Estimates, from a fitted model

Columns: ML-estimated atomic volume [Å³]; ML-estimated highest phonon frequency [cm⁻¹]
vanadium lanthanum silver oxide V₂LaAg₃O₈ (space group C2/c, #15), 14.0, 857
KCrAs2O7, 13.7, 959
rubidium palladium oxide Rb₂Pd₃O₄, 18.2, 651
K₂SnH₂Ge₂O₈ (space group P1̄, #2), 13.5, 1758
intermetallic Rb₃Sn₄Au (space group Pmmn, #59), 39, 191
europium iron oxide EuFe₂O₄, 12.7, 682
V₃AgSb₃H₂O₁₂, 12.8, 1641
CaAl₂ZrH₄O₈ (space group I4₁/a, #88), 9.3, 1953
KLiH4C5O7 (space group Pbcm), 10.7, 2798
HClO3, 12.9, 2107
Rb3P11, 28, 584
rubidium tungsten molybdenum sulfide Rb₂W₀.₃Mo₀.₇S₄, 30, 532
TbZn12, 15.7, 244
Sb₂PdO, 19.8, 423
CeAs₂O₈N₂ (space group Imma, #74), 16.0, 1320
TlCdCl₃O₆, 18.2, 920
SnIF, 27, 291
C₉H₇I₂W, 13.9, 3276
RbBi(SeO₄)₂, 15.6, 895
BaRh2Sb2 (space group I4/mmm), 24, 221
Ca2Ge3O8, 11.6, 789
Lu2SeCdO7, 12.8, 861
gold iodide AuI₃, 38, 183
intermetallic LaSn₂Rh₂ (space group P4/nmm, #129), 21, 215